According to ML-RPBE, a (211)-oriented Ir₃Sc₇ surface in Im3̄m has an E_ads of CH₃ (RPBE) of 0.03 eV.
According to ML-RPBE, a (001)-oriented Yb₇RhO₁₂ surface in P1̄ has a hydrogen adsorption energy calculated with the RPBE functional of -0.84 eV.
According to an ML model of the study of adsorption in HSE06+D4 (starting from r²SCAN's structures), a (001)-oriented Ti₇Fe₃CuHg₂Rh₄ surface in Amm2 has a HSE06-D4 adsorption energy of HCOO of -1.36 eV.
At the ML-DFT-r2SCAN level, a (112)-oriented Mn₃CrSi₂ surface in I4̄m2 shows a DFT-r2SCAN adsorption energy of atomic carbon of 2.09 eV.
According to ML-RPBE, a (011̄3)-oriented dititanium carbide surface in P3̄m1 has an oxygen adsorption energy calculated with the RPBE functional of -3.30 eV.
At the ML model of the study of adsorption in HSE06 (starting from r²SCAN's structures) level, the (31-4) surface of Y2MgRh2 in C2/c shows a hydrogen adsorption energy calculated with the HSE06 hybrid functional of -0.84 eV.
According to ML-RPBE, a (001)-oriented Ba₄YTe₇ surface in C2/m has a chlorine adsorption energy calculated with the RPBE functional of -0.67 eV.
At the ML-RPBE level, a (001)-oriented Sr₂ErAsO₆ surface in P2₁/c shows a chlorine adsorption energy calculated with the RPBE functional of -0.47 eV.
At the ML-RPBE level, a (0001)-oriented Sb₂InTe₄ surface in R3̄m shows a hydrogen adsorption energy calculated with the RPBE functional of 0.79 eV.
According to ML-DFT-r2SCAN, a (101)-oriented Ca₂Ni surface in C2/m has an energy of adsorption of CO (r²SCAN meta-GGA) of -1.95 eV.
At the ML-RPBE level, the (110) surface of Cu4Bi in I4/m shows a hydrogen adsorption energy calculated with the RPBE functional of 0.01 eV.
At the ML model of the study of adsorption in HSE06 (starting from r²SCAN+rVV10's structures) level, a (101̄1)-oriented skutterudite Co₂Sn₃Se₃ surface shows a hydrogen adsorption energy calculated with the HSE06 hybrid functional of -0.26 eV.